# Machine-learning estimates for possibly hypothetical materials

ML-r2SCAN with HSE06 band edges gives Li on Ca's site in Ca2V2O7 in C2/m (in the growth that favours it most) (remark: further charges may be stable) a ΔH_f (E_F = E_VBM + E_g/2) of 1.07 eV. ML-r2SCAN with HSE06 band edges predicts that a Ni substitutional on Ga (NiGa) in monoclinic Ga2CaO4 (growth conditions giving the lowest defect formation energy) (remark: further charges may be stable) has a ΔH_f (E_F = E_VBM + E_g/2) of 1.14 eV. ML-r2SCAN with HSE06 band edges gives interstitial N (N_{i}) in GaN in P63mc, #186 (growth conditions giving the lowest defect formation energy) (remark: further charges may be stable) a ΔH_f (E_F = E_VBM + E_g/2) of 5.47 eV. ML-r2SCAN with HSE06 band edges predicts that a Cl interstitial defect (Cl_{i}) in Ga3InN4 in Cm, #8 (growth conditions giving the lowest defect formation energy) (remark: further charges may be stable) has a ΔH_f (E_F = E_VBM + E_g/2) of 6.33 eV. an ML model of the study of a defect (r2SCAN, against HSE06's band edges) gives Al on Hf's site in BaHf6O13 in P-1 (remark: further charges may be stable) an energy of formation of the defect with the Fermi energy at the gap centre, in the growth limit that favours it of 0.85 eV. ML-r2SCAN with HSE06 band edges predicts that a Ge substitutional on P (GeP) in NaP in P212121, #19 (growth conditions giving the lowest defect formation energy) (remark: further charges may be stable) has a ΔH_f (E_F = E_VBM + E_g/2) of 0.73 eV. ML-r2SCAN with HSE06 band edges predicts that a vacancy on the Cd sublattice (VCd) in In4CdP4S in R3m, #160 (growth conditions giving the lowest defect formation energy) (remark: further charges may be stable) has a ΔH_f (E_F = E_VBM + E_g/2) of 1.97 eV. ML-r2SCAN+rVV10 with HSE06 band edges predicts that a S-on-Cd antisite defect (SCd) in Cd4SrS5 in R3m, #160 (growth conditions giving the lowest defect formation energy) (remark: further charges may be stable) has a ΔH_f (E_F = E_VBM + E_g/2) of 1.86 eV. ML-r2SCAN+rVV10 with HSE06 band edges gives Cl vacancy in TlRe3Te4Cl2 in P-1 (in the growth that favours it most) (remark: further charges may be stable) a ΔH_f (E_F = E_VBM + E_g/2) of 1.03 eV. ML-r2SCAN with HSE06 band edges predicts that an Y substitutional on Sr (YSr) in TaSrF7 in P21/m, #11 (growth conditions giving the lowest defect formation energy) (remark: further charges may be stable) has a ΔH_f (E_F = E_VBM + E_g/2) of -1.76 eV. ML-r2SCAN+rVV10 with HSE06 band edges gives interstitial Al (Al_{i}) in AlGaP2 in I-42d, #122 (growth conditions giving the lowest defect formation energy) (remark: further charges may be stable) a ΔH_f (E_F = E_VBM + E_g/2) of 3.53 eV. ML-r2SCAN with HSE06 band edges predicts that a vacancy on the Sr sublattice (VSr) in Fe2Mg2Sr3As4 in P-3m1, #164 (growth conditions giving the lowest defect formation energy) (remark: further charges may be stable) has a ΔH_f (E_F = E_VBM + E_g/2) of 1.06 eV. ML-r2SCAN with HSE06 band edges gives a Sr-on-H antisite defect (SrH) in SrB2O6H4 in C2/c, #15 (growth conditions giving the lowest defect formation energy) (remark: further charges may be stable) a ΔH_f (E_F = E_VBM + E_g/2) of 2.94 eV. ML-r2SCAN with HSE06 band edges gives a vacancy on the Y sublattice (VY) in Y2SiAs2O10 in R3, #146 (growth conditions giving the lowest defect formation energy) (remark: further charges may be stable) a ΔH_f (E_F = E_VBM + E_g/2) of 2.81 eV. ML-r2SCAN+rVV10 with HSE06 band edges gives a Zn substitutional on Mg (ZnMg) in CdMg2Se3 in Cc, #9 (growth conditions giving the lowest defect formation energy) (remark: further charges may be stable) a ΔH_f (E_F = E_VBM + E_g/2) of 0.05 eV. ML-r2SCAN with HSE06 band edges predicts that a H interstitial defect (H_{i}) in GaInO3 in R-3, #148 (growth conditions giving the lowest defect formation energy) (remark: further charges may be stable) has a ΔH_f (E_F = E_VBM + E_g/2) of -0.25 eV. ML-r2SCAN with HSE06 band edges predicts that a C substitutional on O (CO) in LaY3O6 in Ia-3, #206 (growth conditions giving the lowest defect formation energy) (remark: further charges may be stable) has a ΔH_f (E_F = E_VBM + E_g/2) of 3.13 eV. ML-r2SCAN with HSE06 band edges predicts that a Co substitutional on Cd (CoCd) in CdCsP3O9 in Pnma, #62 (growth conditions giving the lowest defect formation energy) (remark: further charges may be stable) has a ΔH_f (E_F = E_VBM + E_g/2) of 0.16 eV. ML-r2SCAN with HSE06 band edges predicts that a terbium substitutional on copper in BaCu2SnS4 (barium copper tin sulfide) in P3_121 (growth conditions most conducive to defect formation) (remark: further charges may be stable) has a ΔH_f (E_F = E_VBM + E_g/2) of 2.48 eV. an ML model of the study of a defect (r2SCAN, against HSE06's band edges) predicts that a H interstitial defect (H_{i}) in Ga8SbAs7 in F-43m, #216 (remark: further charges may be stable) has an energy of formation of the defect with the Fermi energy at the gap centre, in the growth limit that favours it of 2.04 eV. ML-r2SCAN with HSE06 band edges predicts that a F substitutional on O (FO) in LiZn(CO3)(OH) in Pmn21, #31 (growth conditions giving the lowest defect formation energy) (remark: further charges may be stable) has a ΔH_f (E_F = E_VBM + E_g/2) of 1.71 eV. ML-r2SCAN with HSE06 band edges gives Sc vacancy in YZr12Sc3Si3O36 in Pc (in the growth that favours it most) (remark: further charges may be stable) a ΔH_f (E_F = E_VBM + E_g/2) of 1.26 eV. an ML model of the study of a defect (r2SCAN+rVV10, against HSE06's band edges) predicts that an Al substitutional on Mg (AlMg) in SnIn2MgAs4 in I-42m, #121 (remark: further charges may be stable) has an energy of formation of the defect with the Fermi energy at the gap centre, in the growth limit that favours it of -0.09 eV. an ML model of the study of a defect (r2SCAN, against HSE06's band edges, with one trapped carrier's self-interaction removed) predicts that a Be interstitial defect (Be_{i}) in Al2ZnCN4 in I-42m, #121 (remark: further charges may be stable) has an energy of formation of the defect with the Fermi energy at the gap centre, in the growth limit that favours it of 3.07 eV.